Surrogate-model predictions

Task: estimate the ML-predicted HSE06 result for fluorine at an oxygen site beside carbon at a tin site in litharge-type SnO (remark: shallow levels aren't counted).
Answer: ε(+3/+1) referenced to the valence band edge 0.11 eV

Q: What does ML-estimated r2SCAN give for Cd hopping via vacancies in AlAs in F-43m (zinc-blende, on Al's site, paired with a vacancy of Al, charge -4)?
A: The diffusion barrier is 1.89 eV.

Q: What does surrogate HSE06 give for a complex of the P_Si substitutional defect and the C vacancy at nearest-neighbour separation in 3C-SiC?
A: The binding energy (positive if they attract) (P_Si(+1) + v_C(0) → P_Si–v_C(+1)) is 1.05 eV.

Task: estimate the ML-HSE06 result for a nearest-neighbor pair of a vacancy on the Si site and a K_Si substitution in zircon-type HfSiO4 (remark: shallow levels aren't counted).
Answer: charge transition level (-2/-3) below the conduction band minimum 4.04 eV

Q: What does estimated HSE06 give for the Co_i-Si_i pair in diamond cubic Si in Fd-3m (remark: shallow levels aren't counted)?
A: The transition level above valence band (0/-1) is 0.95 eV.

Q: What does ML-estimated HSE06 give for substitutional Ca on the Sn site adjacent to an extra H atom between lattice sites in rutile SnO2 in P42/mnm?
A: The binding energy for Ca_Sn(-2) + H_i(+1) → Ca_Sn–H_i(-1) is 1.4 eV.

Task: estimate the ML-estimated HSE06 result for a Hf_O substitution paired with a lutetium atom occupying a hafnium site in monoclinic HfO2 (remark: shallow levels aren't counted).
Answer: thermodynamic charge transition level (+3/+1) from the valence band 3.37 eV

Task: estimate the ML-estimated HSE06 result for Cd occupying one Ca site paired with the Sr_Ca substitutional defect at nearest-neighbour distance in CaF2 in Fm-3m.
Answer: equilibrium binding energy at the conduction band's bottom 0.22 eV

Q: What does surrogate HSE06 give for a complex of a single Sc atom replacing In and interstitial Cu at nearest-neighbour separation in zinc-blende InP?
A: The binding energy of the neutral pair is 0.11 eV.

Q: What does ML-estimated HSE06 give for lutetium at a silicon site next to a F_i interstitial in zinc-blende SiGe (an ordered alloy)?
A: The binding energy (positive if they attract) (Lu_Si(0) + F_i(+1) → Lu_Si–F_i(+1)) is 0.7 eV.

Task: estimate the ML-estimated HSE06 result for Lu on Sc's site next to N on O's site in bixbyite Sc2O3 (remark: shallow levels aren't counted).
Answer: transition level above valence band (+2/+1) 1.86 eV

Q: What does surrogate r2SCAN give for Hf migration by the interstitial mechanism in YF3 in Pnma (orthorhombic, charge +2)?
A: The diffusion barrier is 1.77 eV.